At the ML model of a learned potential level, melt-quenched amorphous silicon lanthanum magnesium oxide (Si0.67La0.21Mg0.12O1.775) shows a density (d) of 3.27 g/cm^3.

According to ML-r²SCAN, Ca4Ce3PuN8 in R-3m has a conduction-band effective mass of 18.0 m0.

According to ML-HSE06 + SOC, In0.125Al0.6875Ga0.1875N/GaN on ZnO(0001) (remark: this method failed a lab check) has a valence band offset of In0.125Al0.6875Ga0.1875N with respect to GaN of -0.33 eV.

According to ML-r²SCAN, ordered HfSn0.25Ge0.75Te in P-42m, #111 has a ħω_p (r²SCAN) of 3.45 eV.

At the ML-r2SCAN+rVV10 with HSE06 band edges level, a ζ-Fe2N-type W2C(010)/tetragonal NiF2(101) stack (remark: this method failed a lab check) shows an n-type Schottky barrier of 2.64 eV.

At the ML-HSE level, Ca2FeBO5 in Cmc2_1, #36 shows an estimated E_gap of 3.57 eV.

According to ML-r2SCAN+D3, melt-quenched amorphous Te-Se-Si-Sb (17 at.% Se, 8 at.% Si and 3 at.% Sb, balance Te) (remark: a learned potential made the glass) has a ΔE_form of 0.03 eV/atom.

At the ML-r²SCAN level, a (110)-oriented surface of intermetallic Ca5Mg4Au6 in Ibam, #72 shows a surface formation energy of 0.77 J m⁻².

At the ML-r²SCAN level, a (100)-oriented surface of CuAlGeSe4 in I-4, #82 shows an IP of 5.61 eV.

At the ML-r2SCAN, quasi-harmonic to first order level, intermetallic PtInGa in Pnma, #62 shows a r²SCAN orientation-averaged coefficient of linear thermal expansion at room temperature of 13.8 ×10⁻⁶ K⁻¹.

According to ML-r²SCAN, Ho5Si2Sb in I4/mcm, #140 has a formation energy from the elements of -0.87 eV/atom.

According to ML-r2SCAN+rVV10, the terbium silver telluride TbAgTe2 in P-42_1m, #113 has an effective mass of a hole (m*_h) of 0.43 m0.

At the ML-PBEsol + SOC level, intermetallic CaAu2 in I4/mmm, #139 shows an electron-phonon resistivity at 300 K of 10.8 uOhm cm.

At the ML-HSE level, C6H7GaI2O2 in P-1, #2 shows an estimated E_gap of 4.03 eV.

According to ML-r²SCAN, the lithium yttrium sulfide LiYS2 in R-3m, #166 (remark: without LO-TO splitting) has a highest optical phonon frequency at Γ of 318 cm^-1.

According to ML-r²SCAN, La2MoTe3O12 in Pnma, #62 has a formation energy from the elements of -2.16 eV/atom.

At the ML-r2SCAN with hybrid band edges level, Sr0.6La0.4O1.03N0.11 on top of GaN (remark: a learned potential made the glass; this method failed a lab check) shows a conduction band offset (Sr0.6La0.4O1.03N0.11 relative to GaN) of 0.71 eV.

At the ML-r2SCAN+rVV10 level, orthorhombic RuP2(001)/orthorhombic BaAu2P4(001) (remark: this method failed a lab check) shows an ideal work of separation (W_sep) of 2.17 J m⁻².

At the ML-r2SCAN with HSE06 band edges level, iodine at the oxygen position in K2CO3 in C2/c, #15 (remark: further charges may be stable) shows a transition level ε(+1/0) measured from the VBM of 2.85 eV.

At the ML-HSE06 + SOC level, In0.1875Al0.625Ga0.1875As/Ge on GaAs(001) (remark: this method failed a lab check) shows a conduction band offset of Ge with respect to In0.1875Al0.625Ga0.1875As of -0.22 eV.

According to ML-r2SCAN+rVV10, Pt(001)/N-terminated tungsten carbide-structured TaN(10−12) (remark: this method failed a lab check) has a separation work of 2.62 J m⁻².

According to ML-r2SCAN+rVV10, C12H9F2IN2Zn in P-1 has an effective mass of a hole (m*_h) of 5.7 m0.

At the ML-r²SCAN level, intermetallic LiMg3Zn11Pd in P-3m1, #164 shows a shear modulus G of 34.3 GPa.

According to ML-r2SCAN+rVV10 with HSE06 band edges, a tetragonal Nb3Si2(111)/orthorhombic PbO(100) stack (remark: this method failed a lab check) has an n-type Schottky barrier of 0.43 eV.

At the ML-HSE level, C on O's site in CaCo2O4 in Pnma (remark: further charges may be stable) shows an acceptor ionization energy (0/-1) of 2.39 eV.

At the ML-r2SCAN+rVV10 with HSE06 band edges level, Ta(110)/SrHfO3(001) shows an n-type Schottky barrier of 1.29 eV.

At the ML-r²SCAN level, the hafnium titanium nitride HfTiN in I4_1md, #109 shows an electron-phonon resistivity at 300 K of 32.6 uOhm cm.

According to ML-r2SCAN+rVV10, cubic PtAl(100)/pyrite-type PtAs2(100) (remark: this method failed a lab check) has an ideal work of separation (W_sep) of 2.06 J m⁻².

According to ML-r2SCAN, with HSE06's ε∞, the rubidium gadolinium oxide RbGdO2 in Pnma, #62 has a static dielectric constant κ of 14.8.

According to ML-r2SCAN with HSE06 band edges, VPt on GaAs(110) (remark: this method failed a lab check) has an n-type Schottky barrier of 0.61 eV.

At the ML-GGA-PBEsol level, Hf4As3W3C10 in P-4m2, #115 shows an electron-phonon resistivity at 300 K of 32.6 uOhm cm.

According to ML-r2SCAN+rVV10, SrUHfS6 in P-31c has a shear modulus G of 18.6 GPa.